Predictions of a model fitted to DFT for known or invented materials (not simulated directly):

When paired P-on-C and C-on-P antisites in Hf<sub>4</sub>C<sub>2</sub>SbP (P-6m2, #187) (charge: 0) is calculated with ML-DFT-r2SCAN, the energy cost of swapping two nearby atoms is 1.70 eV.

We ran ML-DFT-r2SCAN on Zr2GeBi4O12 (P1) (remark: without LO-TO splitting) and found that its highest phonon wavenumber at q = 0 (without LO–TO splitting) is 787 1/cm.

We ran ML-DD-RSH-CAM on antisite Al on the Ba sublattice in BaAl<sub>2</sub>S<sub>4</sub> (Fddd, #70) (remark: further charges may be stable) and found that its (0/−) charge transition level above the VBM is 3.31 eV.

We ran ML-DFT-r2SCAN on Sc<sub>2</sub>TaZnGa<sub>2</sub>Fe<sub>9</sub> (P4/mmm, #123) and found that its predicted E<sub>gap</sub> is 0.00 eV.

We ran ML-DFT-PBEsol on MgZn2Cu9Ge6 (P4mm) and found that its room-temperature resistivity is 11.9 micro-ohm cm.

When CoRh5Sn6 (P6/m) is calculated with ML-DFT-r2SCAN, the bulk modulus B<sub>0</sub> is 145 GPa.

We ran ML-DD-RSH-CAM on a Se vacancy defect in Ag<sub>2</sub>B<sub>2</sub>SSe<sub>3</sub> (C2, #5) (remark: further charges may be stable) and found that its (0/−) charge transition level above the VBM is 1.62 eV.

We ran ML-DFT-r2SCAN on Mg<sub>2</sub>V<sub>2</sub>O<sub>7</sub>(101) (C2/m, #12) (from the bulk band edges) and found that its ionization energy is 8.23 eV.

We ran ML-r²SCAN+rVV10 on amorphous In44Zn36Ga12Sn8 oxide (remark: a learned potential made the glass) and found that its E is 106 GPa.

When Li<sub>5</sub>Mg<sub>7</sub>NiW<sub>7</sub>F<sub>50</sub> (Cmm2, #35) is calculated with ML-DFT-HSE06, the electronic part of the relative permittivity (ε<sub>el</sub>) is 2.29.

When Fe<sub>2</sub>Cr(TaO<sub>4</sub>)<sub>3</sub> (C2/c, #15) is calculated with ML-r²SCAN+U, the hole effective mass is 8.5 m0.

We ran ML-r²SCAN+U on Cu<sub>3</sub>MoO<sub>5</sub> (Cm, #8) and found that its formation energy per atom is -1.18 eV per atom.

When the (100) surface of Li3GaO3 (P21/c) is calculated with ML-DFT-r2SCAN, the ionization energy is 5.40 eV.

When Co (0001) bonded to Ta-terminated Ta<sub>2</sub>B (001) (CuAl2 type) is calculated with ML-r²SCAN+rVV10 (remark: this method failed a lab check), the work of separation is 5.08 J m-2.

We ran ML-DFT-r2SCAN on Cu<sub>4</sub>Te<sub>3</sub>Se (P-3, #147) and found that its modulus of rigidity is 12.3 GPa.

We ran ML-DFT-HSE06 on Cl substituting for O in Ga<sub>7</sub>AlO<sub>12</sub> (P-1, #2) (remark: further charges may be stable) and found that its (+/0) charge transition level above the VBM is 4.39 eV.

When Ta<sub>3</sub>AgSi(11-1) (C2, #5) is calculated with ML-DFT-r2SCAN, the work function Φ is 4.12 eV.

When Vac<sub>F</sub> migration in Sc<sub>2</sub>GaF<sub>9</sub> (P-3m1, #164) (ion charge: -1, path: the easiest) is calculated with ML-r²SCAN on a learned potential's paths, the migration barrier is 0.57 eV.

We ran ML-DFT-r2SCAN on BaBe<sub>2</sub>As<sub>2</sub>(210) (P2<sub>1</sub>, #4) (from the bulk band edges) and found that its ionization energy is 3.84 eV.

We ran ML-HSE06 + spin-orbit coupling on the In<sub>0.1875</sub>Al<sub>0.0625</sub>Ga<sub>0.75</sub>N/In<sub>0.0625</sub>Al<sub>0.6875</sub>Ga<sub>0.25</sub>N interface (substrate: Al<sub>0.6875</sub>Ga<sub>0.3125</sub>N(0001)) (remark: this method failed a lab check) and found that its valence band discontinuity ΔE<sub>v</sub> (positive if higher in In<sub>0.1875</sub>Al<sub>0.0625</sub>Ga<sub>0.75</sub>N) is 0.66 eV.

We ran ML-r²SCAN+rVV10 on the (100) surface of Ba8RhCu2 (C2/m) and found that its surface energy σ is 0.33 J m-2.

When monolayer Bi2Se3 on Co(0001) is calculated with ML-r²SCAN+rVV10, the unrelaxed interfacial cleavage energy is 1.94 J m-2.

When the HfN (100)–1L-Bi<sub>2</sub>Se<sub>3</sub> interface is calculated with ML-r²SCAN+rVV10, the unrelaxed interfacial cleavage energy is 2.18 J m-2.

When Fe substituting for Mo in MoSe<sub>2</sub> (P6<sub>3</sub>/mmc, #194) is calculated with ML-r²SCAN+rVV10 with HSE06 band edges (remark: further charges may be stable), the (+/0) charge transition level above the VBM is 0.33 eV.